## Rb$_4$La$_4$U$_2$S$_3$O$_9$ in R-3, (11-20) slab
ML-DFT-r2SCAN results
VBM depth below vacuum: 1.84 eV

## nickel niobate (NiNb$_2$O$_6$) in P4$_2$/mnm, (110) slab
ML-r2SCAN+U results
VBM depth below vacuum: 7.31 eV

## K2NaLuP2 in Ibam, (100) surface
ML-r2SCAN+rVV10 results
VBM depth below vacuum: 2.48 eV

## Ba$_2$NiN$_2$ in I4/mmm, (213) slab
ML-DFT-r2SCAN results
VBM depth below vacuum: 2.39 eV

## AgTiWO6 in C2/c, (011) surface
ML-DFT-r2SCAN results
VBM depth below vacuum: 7.28 eV

## Ag8GeS6 in Pna21, (100) surface
ML-DFT-r2SCAN results
VBM depth below vacuum: 5.57 eV

## HgZn$_2$Se$_3$ in Fdd2, (011) slab
ML-DFT-r2SCAN results
VBM depth below vacuum: 5.81 eV

## Li4Ca4Sb3As in Pmn21, (110) surface
ML-r2SCAN+rVV10 results
VBM depth below vacuum: 3.26 eV